Surrogate-model predictions

Fe migration by the interstitial mechanism in SiC in P63mc (4H, charge +3) was studied in surrogate r2SCAN, where its energy barrier for diffusion (excluding formation) equals 2.79 eV.
Within ML-estimated r2SCAN, interstitial germanium diffusion in ZrSiO4 in I41/amd (zircon-type, charge +2) is found to have an activation energy for migration of 0.6 eV.
Diffusing Sb interstitials in the +1 charge state in GaP in F-43m (zinc-blende) was studied in ML-predicted HSE06, where its diffusion barrier equals 0.92 eV.
Within ML-r2SCAN, Co(i)(0) in SnO (tetragonal) is found to have a kinetic barrier to long-range diffusion of 0.58 eV.